Q: What does ML-r²SCAN give for monoclinic Ba3 La9 N1 O15 (Pm)?
A: The effective mass of electrons is 1.1 mₑ.

Q: What does ML-r²SCAN+U give for orthorhombic Ni2 O7 V3 (Cmc2₁)?
A: The effective mass of electrons is 12 mₑ.

Task: estimate the ML-r²SCAN+rVV10 result for monoclinic Cu2 K2 Mg1 Se7 Sn3 (C2/m).
Answer: effective mass of electrons 0.4 mₑ

Task: estimate the ML-r²SCAN+rVV10 result for Li2Cd2S3 (R-3m).
Answer: effective mass of electrons 0.27 mₑ

Task: estimate the ML-r²SCAN+rVV10 result for cubic F1 H4 P1 (P4̄3m).
Answer: effective mass of electrons 0.6 mₑ

Task: estimate the ML-r²SCAN+rVV10 result for orthorhombic H1 K2 P1 (Pnma).
Answer: effective mass of electrons 0.4 mₑ

Q: What does ML-r²SCAN+rVV10 give for trigonal K2 Sn1 Te3 (P3̄m1)?
A: The effective mass of electrons is 0.3 mₑ.

Task: estimate the ML-r²SCAN+U result for monoclinic Nb1 O6 V1 Zr1 (C2/c).
Answer: effective mass of electrons 2.3 mₑ

Task: estimate the ML-r²SCAN+rVV10 result for tetragonal Cs2 Ga1 H4 Mn1 O8 (I4̄).
Answer: effective mass of electrons 10 mₑ

Q: What does ML-r²SCAN give for CsSnF5 (Immm)?
A: The effective mass of electrons is 0.7 mₑ.

Q: What does ML-r²SCAN give for Ca3P4O13 (C2/m)?
A: The effective mass of electrons is 0.5 mₑ.

Task: estimate the ML-r²SCAN+U result for rhombohedral As2 Ba1 Mn2 O8 (R3̄).
Answer: effective mass of electrons 0.4 mₑ